Surrogate-model predictions

| formula | space group | case | method | remark | result |
|---|---|---|---|---|---|
| anatase (TiO2) | - | C at a site normally held by O in the first coordination shell of the Mg-on-Ti substitution | estimated HSE06 | shallow levels aren't counted | +4/+2 level relative to the VBM 2.75 eV |
| zircon-type ZrSiO4 | - | pair made of Si-site P and vanadium at an interstitial site | ML-predicted HSE06 | shallow levels aren't counted | (4+/3+) charge transition level above the VBM 1.95 eV |
| c-BN | - | nearest-neighbour configuration of Cl at an interstitial site and the F_i defect | ML-predicted HSE06 | shallow levels aren't counted | -1/-2 level relative to the VBM 4.97 eV |
| hexagonal La2O3 | P-3m1 | interstitial O in the first coordination shell of Nb on the La sublattice | ML-predicted HSE06 | shallow levels aren't counted | 0/-1 thermodynamic level (from VBM) 3.95 eV |
| SiGe, ordered as zinc blende (the real alloy is random) | - | C on Ge's site next to interstitial Ge | estimated HSE06 | shallow levels aren't counted | (+2/0) level measured from the valence band maximum 0.42 eV |
| α-Al2O3 | - | Ga_Al-Co_i complex | ML-estimated HSE06 | shallow levels aren't counted | location of ε(-1/-2) above the valence band edge 7.91 eV |
| monoclinic Ga2O3 | - | first-neighbour pair formed by Mo on the Ga sublattice and one Mg atom in place of a host Ga atom | ML-estimated HSE06 | shallow levels aren't counted | E(0/-1) − E_VBM 3.6 eV |
| tetragonal SrTiO3 | - | single Sr vacancy adjacent to S at a site normally held by O | surrogate HSE06 | shallow levels aren't counted | E(+2/0) − E_VBM 1.55 eV |
| β-Si3N4 | P63/m | single Ta atom replacing Si and substitutional Cd on the Si site side by side | ML-predicted HSE06 | shallow levels aren't counted | -2/-3 level, VBM-referenced 5.54 eV |
| wurtzite GaN | P63mc | nearest-neighbour pair of F at a site normally held by N and the As-on-Ga substitution | ML-predicted HSE06 | shallow levels aren't counted | thermodynamic +4/+2 level above the valence band 0.68 eV |
| 4H-SiC | - | F at an interstitial site adjacent to the B_C substitutional defect | estimated HSE06 | shallow levels aren't counted | +1/0 level, VBM-referenced 0.87 eV |
| bixbyite Y2O3 | - | Li_Y-F_i pair | estimated HSE06 | shallow levels aren't counted | position of the -2/-3 level above the VBM 2.21 eV |